{"compound": "Li2NAt", "space_group": "P63/mmc", "method": "ML-r2SCAN", "ion-clamped dielectric constant (r²SCAN)": 4.82}
{"compound": "monoclinic ordered Cd0.25Zn0.75CN2", "space_group": "C2", "method": "ML-r2SCAN+rVV10", "estimated E_gap [eV]": 3.02}
{"compound": "orthorhombic CuYBaO3(010) surface", "space_group": "Pbcm", "method": "ML-r2SCAN", "ionization potential (IP) [eV]": 2.91}
{"compound": "Ba3Ag6Ge3S13", "space_group": "Cmmm", "method": "ML-r2SCAN, without spin-orbit coupling, over all directions", "average electron effective mass [m_e]": 0.50}
{"compound": "monoclinic NbLuCa2O6", "space_group": "P2_1/c", "method": "ML-r2SCAN", "low-frequency dielectric constant": 35.8}
{"compound": "monoclinic (C10H10Nb2I)(BiF6)", "space_group": "C2/m", "method": "ML-HSE06", "estimated E_gap [eV]": 2.33}
{"compound": "orthorhombic Zn3Ba2P3", "space_group": "Immm", "method": "ML-r2SCAN", "heat of formation [eV atom⁻¹]": -0.79}
{"compound": "rhombohedral Co9Sc2Tm", "space_group": "R-3m", "method": "ML-r2SCAN", "B0 [GPa]": 147}
{"compound": "AlSb/Hg0.0625Zn0.5625Cd0.375Se0.9375Te0.0625 interface, coherently strained to (001)-oriented AlSb", "method": "ML-HSE06 + spin-orbit coupling", "remark": "this method failed a lab check", "valence band discontinuity ΔEv (positive if higher in AlSb) [eV]": 0.75}
{"compound": "amorphous SnTeS (atomic ratio Sn:Te:S = 8:33:59)", "method": "ML-r2SCAN+rVV10", "remark": "a learned potential made the glass", "density ρ [g cm⁻³]": 3.92}
{"compound": "I41/amd TiO2(101) on Fm-3m AgBr(100)", "method": "ML-r2SCAN+rVV10", "remark": "this method failed a lab check", "W_sep [J/m2]": 0.47}
{"compound": "hexagonal Rh2Se3O9", "space_group": "P6_3/m", "method": "ML-r2SCAN+U", "remark": "without LO-TO splitting", "top zone-centre optical mode [1/cm]": 854}
{"compound": "amorphous Mg24.2Al20.6O55.2", "method": "ML-r2SCAN", "remark": "a learned potential made the glass", "energy of formation per atom [eV atom⁻¹]": -2.95}
{"compound": "amorphous Al–Hf–O–N (39.7 at.% Al, 4.9 at.% Hf, 27.7 at.% O and 27.7 at.% N)", "method": "ML-r2SCAN+rVV10", "remark": "a learned potential made the glass", "ΔE_form [eV atom⁻¹]": -2.28}
{"compound": "rhombohedral RuRhCa2O6", "space_group": "R3", "system": "temperature: 300 K", "method": "ML-r2SCAN", "κ_lat without phonon-isotope scattering [W m⁻¹ K⁻¹]": 7.6}
{"compound": "Ta2B(101)/HfSiO4(101) contact", "method": "ML-r2SCAN+rVV10 with HSE06 band edges", "remark": "this method failed a lab check", "φBn [eV]": 2.78}